# Predictions of a model fitted to DFT for known or invented materials (not calculations)

ML-r2SCAN+rVV10 and r2SCAN gives triclinic Ba$_{5}$HfHgTe$_{8}$ (#1) a frequency of the strongest IR mode of 106 cm⁻¹.
ML-DFT-r2SCAN predicts that monoclinic Ag$_{4}$HgSi$_{2}$S$_{7}$ (#9) has a frequency of the strongest IR mode of 522 cm⁻¹.
ML-DFT-r2SCAN gives orthorhombic In$_{5}$Sb$_{3}$Se$_{3}$ (#25) a frequency of the strongest IR mode of 174 cm⁻¹.
ML-r2SCAN+rVV10 and r2SCAN predicts that Ba4TeSe2S (Imma) has a frequency of the strongest IR mode of 122 cm⁻¹.
ML-r2SCAN+rVV10 and r2SCAN predicts that KAgS (Cmcm) has a frequency of the strongest IR mode of 254 cm⁻¹.
ML-r2SCAN+rVV10 and r2SCAN gives monoclinic Ac$_{2}$TeSe$_{2}$ (#8) a frequency of the strongest IR mode of 128 cm⁻¹.
ML-DFT-r2SCAN predicts that Cs2Rb4Ti12Po6O39 (Pmn21) has a frequency of the strongest IR mode of 362 cm⁻¹.
ML-r2SCAN+rVV10 and r2SCAN predicts that ScGeS3 (P1) has a frequency of the strongest IR mode of 299 cm⁻¹.
ML-r2SCAN and HSE06 gives monoclinic Mg$_{2}$Ru$_{3}$O$_{8}$ (#12) a frequency of the strongest IR mode of 500 cm⁻¹.
ML-r2SCAN+rVV10 and r2SCAN gives orthorhombic RbLiSe (#62) a frequency of the strongest IR mode of 302 cm⁻¹.
ML-DFT-r2SCAN gives orthorhombic Ba$_{3}$MgGeP$_{4}$ (#61) a frequency of the strongest IR mode of 276 cm⁻¹.
ML-r2SCAN+rVV10 and r2SCAN gives orthorhombic K$_{8}$P$_{2}$S (#71) a frequency of the strongest IR mode of 168 cm⁻¹.